Surrogate-model predictions

compound	symmetry	case	method	remark	result
baddeleyite-type HfO$_{2}$	-	Te at the O position next to As at the Hf position	estimated HSE06 hybrid DFT	-	E$_{b}$ (isolated defects minus complex) for ($\mathrm{As_{Hf}}$–$\mathrm{Te_{O}}$)$^{•}$ from $\mathrm{As_{Hf}}^{•}$ + $\mathrm{Te_{O}}^{×}$ 1.8 eV
ZnO	-	Re at the Zn position next to Ni at the Zn position	ML-HSE06 hybrid DFT	-	E$_{b}$ (isolated defects minus complex) for ($\mathrm{Ni_{Zn}}$–$\mathrm{Re_{Zn}}$)$^{•}$ from $\mathrm{Ni_{Zn}}^{×}$ + $\mathrm{Re_{Zn}}^{•}$ 0.06 eV
InGaZnO4	P2/m	Sc on Zn's site next to a vacancy of O, an ordered alloy	ML-estimated HSE06 hybrid DFT	shallow levels aren't counted	(3+/+) CTL above the VBM 2.23 eV
sphalerite (ZnS)	-	interstitial S next to a S-on-Zn antisite	ML-predicted HSE06 hybrid DFT	shallow levels aren't counted	(-/2-) CTL above the VBM 2.53 eV